Machine-learning estimates, not calculations

Within estimated HSE06, tantalum substituting for zinc beside hafnium substituting for zinc in zinc-blende ZnSe (remark: shallow levels aren't counted) is found to have a location of ε(+3/+2) above the valence band edge of 1.46 eV.

Within ML-HSE06, the 1NN complex of the Sc_Zr substitutional defect with Li at a site normally held by Zr in monoclinic ZrO2 (space group P21/c) (remark: shallow levels aren't counted) is found to have a transition level for 0/-1 relative to the VBM of 1.04 eV.

Si on Te's site next to interstitial H in zinc-blende CdTe was studied in ML-HSE06, where its binding energy with pair and constituents neutral equals 1.6 eV.

A complex of an extra, interstitial Be atom and a N_i interstitial in hexagonal GaN was studied in ML-estimated HSE06 (remark: shallow levels aren't counted), where its location of ε(+2/+1) above the valence band edge equals 0.95 eV.

Within surrogate r2SCAN, interstitial Fe diffusion in SnO2 (space group P42/mnm) (rutile, charge +1) is found to have a migration enthalpy of 0.23 eV.

Se_int^0 in wurtzite BeO was studied in ML-predicted r2SCAN, where its diffusion barrier equals 1.48 eV.

The first-neighbour pair formed by one Sc atom in place of a host Al atom and a single Te atom replacing N in wurtzite AlN was studied in ML-predicted HSE06, where its binding energy associated with Sc_Al(0) + Te_N(-1) → Sc_Al–Te_N(-1) equals 0.6 eV.

Within surrogate HSE06, a Fe interstitial beside Ti substituting for Ga in beta-Ga2O3 (space group C2/m) is found to have a fixed-charge binding energy (q = +2) of -0.51 eV.

H(Ti) diffusing via V(Ti) in Ti (hcp) was studied in surrogate r2SCAN, where its migration barrier equals 0.78 eV.

Within ML-estimated HSE06, beryllium at a silicon site beside a B_C substitution in 3C-SiC (remark: shallow levels aren't counted) is found to have a +3/+2 charge-state transition energy above the VBM of 0.23 eV.

S on the O sublattice with C substituting for La as its nearest neighbour in hexagonal La2O3 was studied in surrogate HSE06, where its energy released by the reaction C_La(+1) + S_O(+4) → C_La–S_O(+5) equals 2.48 eV.

A nearest-neighbor pair of Mg substituting for Hf and Lu replacing a Hf atom in monoclinic HfO2 was studied in estimated HSE06, where its binding energy (positive if they attract) (Lu_Hf(0) + Mg_Hf(+1) → Lu_Hf–Mg_Hf(+1)) equals 0.76 eV.

Within ML-estimated HSE06, the nearest-neighbour configuration of interstitial N and an extra Fe atom between lattice sites in In0.5Ga0.5As, with In and Ga in alternate (001) planes (the real alloy is mostly random) is found to have a stabilization energy of the pair in Fe_i(+1) + N_i(0) → Fe_i–N_i(+1) of 0.73 eV.

The B_C-Ga_C complex in C (space group Fd-3m) was studied in ML-estimated HSE06 (remark: shallow levels aren't counted), where its energy of the -1/-2 transition above the valence band top equals 3.95 eV.

Within ML-estimated HSE06, a nearest-neighbor pair of a Zr atom occupying a Ga site and Be replacing an In atom in crystalline InGaZnO4, with Ga and Zn ordered in rows is found to have a binding energy (positive if they attract) (between neutral defects) of 2.75 eV.

Sn occupying one Ge site and a single F interstitial side by side in diamond-cubic Ge (space group Fd-3m) was studied in ML-HSE06, where its binding energy with the Fermi level at the valence band's top equals -0.02 eV.